# Output of a DFT surrogate for materials that may not exist (not calculations)

Within ML-r2SCAN+rVV10, a neutral Cs vacancy in Cs4TiO4 (P21/c) (Cs-rich) is found to have an E_f of 3.22 eV.
Within ML-r2SCAN+rVV10 with HSE06 band edges, AgAlSe2 (101) [I-42d] grown on AlInP2 (100) [P-4m2] [zincblende (110)] is found to have a valence band offset E_v(AgAlSe2) − E_v(AlInP2) of -0.25 eV.
GdTaO4 (C2/c) (evaluated at temperature T = 300 K) was studied in ML-r2SCAN meta-GGA, where its isotopically pure κ_ph equals 5.5 W m-1 K-1.
Within ML-r2SCAN meta-GGA, CsNO3 (Pa-3) is found to have a bulk modulus B of 17.5 GPa.
The (311) surface of CrGe2 (Fddd) was studied in ML-r2SCAN meta-GGA, where its r2SCAN-calculated oxygen adsorption energy ΔE_O equals -0.51 eV.
NdCuO2 (R-3m) was studied in ML-r2SCAN meta-GGA, where its average electron effective mass equals 0.70 m_0.
Te0.35Se0.29Sb0.19As0.17 glass was studied in ML-r2SCAN+rVV10 (remark: a learned potential made the glass), where its E_form equals -0.01 eV atom⁻¹.
Within ML-HSE06+SOC, In0.4375Al0.5625As/In0.25Ga0.75As0.9375P0.0625 on In0.375Ga0.625As(110) (remark: this method failed a lab check) is found to have a valence band offset E_v(In0.4375Al0.5625As) − E_v(In0.25Ga0.75As0.9375P0.0625) of -0.29 eV.
Within ML-r2SCAN+D3, Ge0.56S0.44 glass (remark: a learned potential made the glass) is found to have a predicted electronic band gap ignoring tail states of 1.46 eV.
Within ML-HSE06+SOC, the GaAs–In0.0625Al0.8125Ga0.125As heterointerface, strained to InP (001) (remark: this method failed a lab check) is found to have a valence band offset E_v(GaAs) − E_v(In0.0625Al0.8125Ga0.125As) of 0.48 eV.
Ni2HfSb (P6_3/mmc) was studied in ML-HSE06 hybrid DFT, where its predicted band gap equals 0.00 eV.
Within ML-r2SCAN meta-GGA, the (0001) Pt8Ag surface (P-31m) is found to have a surface energy of 1.47 J/m^2.